At the ML-DFT-r2SCAN level, Al1 N4 Na1 Ti2 in Pmn21, orthorhombic shows an isotropic average of the lattice thermal conductivity tensor at 300 K without isotopic disorder (phonon Boltzmann equation, r2SCAN meta-GGA) of 21.3 W/m·K.

According to ML-DFT-r2SCAN, NaTaO3 in R3c (at 300 K) has a k_L (no isotope scattering) of 5.1 W/m·K.

According to ML-DFT-r2SCAN, As16 Cd12 Mg5 Sr7 in Cm, monoclinic (temperature: 300) has an isotropic average of the lattice thermal conductivity tensor at 300 K without isotopic disorder (phonon Boltzmann equation, r2SCAN meta-GGA) of 1.00 W/m·K.

At the ML-DFT-r2SCAN level, Ge1 K2 Pb1 in I-42d, tetragonal shows an isotropic average of the lattice thermal conductivity tensor at 300 K without isotopic disorder (phonon Boltzmann equation, r2SCAN meta-GGA) of 0.34 W/m·K.

According to ML-DFT-r2SCAN, CaGa2SiAs4 in I-42m has an isotropic average of the lattice thermal conductivity tensor at 300 K without isotopic disorder (phonon Boltzmann equation, r2SCAN meta-GGA) of 2.58 W/m·K.

At the ML-r2SCAN+rVV10 level, Co1 H8 I2 O2 S4 in P21, monoclinic (at a temperature of 300 K) shows a k_L (no isotope scattering) of 0.96 W/m·K.

At the ML-DFT-r2SCAN level, Ca1 Ni2 O3 in Cmc21, orthorhombic (at a temperature of 300 K) shows a k_L (no isotope scattering) of 7.7 W/m·K.

At the ML-r2SCAN+rVV10 level, Li3 Pa1 Pb2 S6 in C2/m, monoclinic (at a temperature of 300 K) shows a k_L (no isotope scattering) of 1.27 W/m·K.

At the ML-DFT-r2SCAN level, Gd4Ce3O12 in P1 (at 300 K) shows a k_L (no isotope scattering) of 4.7 W/m·K.

At the ML-DFT-r2SCAN level, F1 H1 O3 S1 in P212121, orthorhombic (at a temperature of 300 K) shows a k_L (no isotope scattering) of 1.38 W/m·K.

At the ML-DFT-r2SCAN level, F3 Rh1 in P4/nmm, tetragonal shows an isotropic average of the lattice thermal conductivity tensor at 300 K without isotopic disorder (phonon Boltzmann equation, r2SCAN meta-GGA) of 6.4 W/m·K.

According to ML-r2SCAN+rVV10, B2SbTe4 in P4/nnc (at 300 K) has a k_L (no isotope scattering) of 2.77 W/m·K.